Machine-learning estimates, not calculations

compound; method; remark; result
MoP2(111)/In(110) interface; surrogate r²SCAN+rVV10; -; separation work 1.5 J/m2
Pnnm Pd2B(101) on R-3c Fe2O3(01-12); surrogate r²SCAN+rVV10; this method failed a lab check: work of separation; separation work 1.57 J/m2
LaRu2(100)/CaCN2(01-12) interface; surrogate r²SCAN+rVV10; this method failed a lab check: work of separation; separation work 0.98 J/m2
Ir2P(111)/Zr5Al3C(10-11) interface; surrogate r²SCAN+rVV10; -; separation work 4.03 J/m2
P4/mmm NbRu(111) on Fd-3m Si(100); surrogate r²SCAN+rVV10; this method failed a lab check: work of separation; separation work 4.5 J/m2
TlSbTe2(0001)/trigonal La2O3(0001) interface; surrogate r²SCAN+rVV10; -; separation work 0.21 J/m2
Pb(111) on top of YVO4(100) (zircon structure); surrogate r²SCAN+rVV10; this method failed a lab check: a work of adhesion's change between two substrates; ideal work of separation (W_sep) 0.44 J/m2
Hf(0001) on top of MgB-ended MgB2(10−14) (aluminium diboride structure); surrogate r²SCAN+rVV10; this method has passed no lab check, and failed one on pairs that react; ideal work of separation (W_sep) 3.66 J/m2
SrNbO3(010)/PtSb(10-11) interface; surrogate r²SCAN+rVV10; -; separation work 1.69 J/m2
Pd2Si(10-10)/hexagonal Co(10-11) interface; surrogate r²SCAN+rVV10; -; separation work 3.61 J/m2
MoC(10-10)/Ru2Si(010) interface; surrogate r²SCAN+rVV10; -; separation work 4.81 J/m2
F-43m AlAs(110) on I-42d ZnGeAs2(101); surrogate r²SCAN+rVV10; -; separation work 0.93 J/m2
ZrGe(001)/Ag2BaGeS4(110) interface; surrogate r²SCAN+rVV10; this method failed a lab check: work of separation; separation work 1.35 J/m2
tetragonal YSi2(001)/Nb4AlC3(0001) interface; surrogate r²SCAN+rVV10; -; separation work 4.05 J/m2
TaSb2(10-1)/LaCuO2(01-12) interface; surrogate r²SCAN+rVV10; this method failed a lab check: work of separation; separation work 0.62 J/m2
NbSe2(0001)/Rh(100) interface; surrogate r²SCAN+rVV10; -; separation work 2.19 J/m2
hexagonal Co(0001)/ZrSi2(021) interface; surrogate r²SCAN+rVV10; -; separation work 3.49 J/m2
Pm-3m ScRh3(100) on P213 CoSi(100); surrogate r²SCAN+rVV10; -; separation work 4.36 J/m2
R3m InSe(0001) on P63mc CdS(10-10); surrogate r²SCAN+rVV10; -; separation work 0.32 J/m2
Cd(10-11)/ZrSi(010) interface; surrogate r²SCAN+rVV10; -; separation work 1.84 J/m2
Fm-3m Fe3Al(100) on Fm-3m Co2MnAl(111); surrogate r²SCAN+rVV10; -; separation work 5.22 J/m2
Mo(110) on VN(110) (rock salt structure); surrogate r²SCAN+rVV10; this method has passed no lab check, and failed one on pairs that react; ideal work of separation (W_sep) 4.35 J/m2
Hf(10-11)/Cu3Sn(100) interface; surrogate r²SCAN+rVV10; -; separation work 3.32 J/m2
Bi4Ge3O12(110)/CeO2(110) interface; surrogate r²SCAN+rVV10; -; separation work 1.29 J/m2